ML-r2SCAN+rVV10 shifted to the HSE06 gap gives C12H13BrO [Cc] a Abbe number of 25.
ML-r2SCAN+U shifted to the HSE06 gap gives CeBrF2 [Cmcm] a Abbe number of 55.
ML-r2SCAN+rVV10 shifted to the HSE06 gap predicts that Rb2H4SO6 [C2/c] has a Abbe number of 86.
ML-r2SCAN+rVV10 shifted to the HSE06 gap gives C8Br10O8P2Np [P21/c] a Abbe number of 18.